Approximate values from a learned model for known or invented materials:

Te43Si30Ge12Ga8Se7 glass by an ML model of a learned potential → mass density (ρ) 4.38 g cm⁻³
amorphous Si66Ta34 oxynitride with 40% N by an ML model of a learned potential → mass density (ρ) 4.59 g cm⁻³
Ga35Se25Te24Ge16 glass by an ML model of a learned potential → mass density (ρ) 4.88 g cm⁻³
Se32Si27Te27Sb14 glass by an ML model of a learned potential → mass density (ρ) 4.09 g cm⁻³
SiO2-La2O3-SrO glass (29.6 mol% SrO and 18.3 mol% La2O3, balance SiO2) by an ML model of a learned potential → mass density (ρ) 4.33 g cm⁻³
amorphous Sb44Sr39La17 oxide by an ML model of a learned potential → mass density (ρ) 4.74 g cm⁻³
S87Si8Ge5 glass by an ML model of a learned potential → mass density (ρ) 1.94 g cm⁻³
amorphous Si16Se68Te16 by an ML model of a learned potential → mass density (ρ) 3.96 g cm⁻³